Values estimated by a neural network (not calculations).

Calculations on a (10-11)-oriented B2Ir3La surface (P6/mmm) with ML-r2SCAN yield a surface energy of 1.48 J m⁻².

With ML-r2SCAN, we obtain for YSc3C2Te2 (P-1) a shear modulus of 58 GPa.

Calculations on a neutral Pd vacancy in Sr3Pd2O5 (Immm) (Pd-rich) with ML-r2SCAN yield a formation energy E_f of 1.69 eV.

With ML-r2SCAN+rVV10, we obtain for monolayer PbI2 on Zn(0001) an unrelaxed interfacial cleavage energy of 0.26 J m⁻².

Calculations on a (010)-oriented Al3Be2Ge2Rh5Se16 surface (P2) with ML-r2SCAN yield a surface energy of 0.62 J m⁻².

With ML-r2SCAN+rVV10 with HSE06 band edges, we obtain for hexagonal Mg(10-11) on α-Li2O(111) (remark: this method failed a lab check) an electron injection barrier of 3.72 eV.

Calculations on crystalline Ta3HfN4 on amorphous HfO2 with ML-r2SCAN (remark: a learned potential made the glass; this method failed a lab check) yield an effective work function of the metal on the dielectric of 4.45 eV.

Calculations on a dilute Nb solute in Cr (Im-3m) with ML-r2SCAN yield a heat of solution with respect to the pure elemental solute of 0.77 eV.

Calculations on Ga3O7V (P-1) with ML-HSE06 yield a predicted bandgap energy of 4.04 eV.

With ML-r2SCAN, we obtain for AuPdZn6 (C2/m) a resistivity ρ at 300 K of 9.5 μΩ cm.

With ML-r2SCAN with HSE06's shift, we obtain for amorphous Ti53B47 oxynitride with 28% N (remark: a learned potential made the glass; this method failed a lab check) a predicted optical gap E_opt from Tauc extrapolation of 3.39 eV.

With ML-r2SCAN, we obtain for the neutral point defect V(O) in BiO38ScSn4Sr27 (P3m1) (O-rich) a formation energy E_f of 4.07 eV.

Calculations on a pair of Sc_Ga and Ga_Sc antisite defects in GaSc2 (I4/mmm) (charge: 0) with ML-r2SCAN yield a site-exchange energy for two neighboring atoms of 2.03 eV.

With ML-r2SCAN+rVV10, we obtain for 83.2ZrO2-11.6TiO2-5.3Al2O3 glass (mol%) (remark: a learned potential made the glass) a modulus of elasticity of 140 GPa.

Calculations on AlIrNiY2 (P-62m) with ML-PBEsol yield a predicted bandgap energy of 0.00 eV.

With ML-r2SCAN, we obtain for non-crystalline Fe58Co19B23 (remark: a learned potential made the glass) a formation energy relative to the pure elements of 0.00 eV atom⁻¹.

Calculations on CsCu3O6Se2Ti4 (C2/m) with ML-r2SCAN+U yield a predicted bandgap energy of 0.00 eV.

With ML-r2SCAN+rVV10 with HSE06 band edges, we obtain for rhombohedral RbLaO2(0001) on a cubic GeTe(100) substrate a ΔE_v (film relative to the substrate) of -0.30 eV.

With ML-DD-RSH-CAM, we obtain for Li on Hg's site in HgCdTe2 (Pmn21) (remark: further charges may be stable) a transition level ε(-/0) measured from the VBM of 0.00 eV.

Calculations on Ag2Al2CTa2 (P-3m1) with ML-r2SCAN yield a formation energy from the elements of -0.28 eV atom⁻¹.

Calculations on CdHgS4Zn2 (Pmc2_1) with ML-r2SCAN+rVV10, without spin-orbit coupling, over all directions yield a conduction-band effective mass of 0.172 m0.

Calculations on Y4GeN4 (Im-3m) with ML-r2SCAN yield a predicted bandgap energy of 0.00 eV.

Calculations on Fd-3m MgIn2S4(100) on Cmcm SnSe(010) with ML-r2SCAN+rVV10 with HSE06 band edges yield a ΔE_v (film relative to the substrate) of -2.47 eV.

Calculations on 1L BiOI/IrO2(110) with ML-r2SCAN+rVV10 with HSE06 band edges (remark: this method failed a lab check) yield an electron injection barrier of 0.02 eV.

With ML-r2SCAN+rVV10 with HSE06 band edges, we obtain for Ba on Rb's site in RbOAg·3H2O (P21/c) (remark: further charges may be stable) a transition level ε(0/+) measured from the VBM of 3.90 eV.

With ML-r2SCAN, we obtain for ClO4WY (P-1) a conduction-band effective mass of 1.67 m0.

Calculations on Pd5PtAg4 (P4/mmm) with ML-r2SCAN yield a resistivity ρ at 300 K of 6.0 μΩ cm.

With ML-DD-r2SCANH with spin-orbit coupling, we obtain for GaNaO4Pt (Imma) a predicted bandgap energy of 4.00 eV.

Calculations on Sr5Si3 on diamond(110) with ML-r2SCAN with HSE06 band edges (remark: this method failed a lab check) yield an electron injection barrier of 3.90 eV.

Calculations on a (31-3)-oriented Ru5S2 surface (C2/c) with ML-r2SCAN yield a work function φ of 4.73 eV.

Calculations on Al6BaPt (P4/mmm) with ML-r2SCAN yield a bulk modulus B of 76 GPa.

Calculations on a (112)-oriented CuLaLi surface (Pnma) with ML-r2SCAN yield a work function φ of 2.98 eV.